# Predictions of a model fitted to DFT for real and hypothetical materials

With ML-r²SCAN+rVV10, we obtain for monoclinic CsGeP₃SiSn in No. 12 a density of 3.73 g/cm³.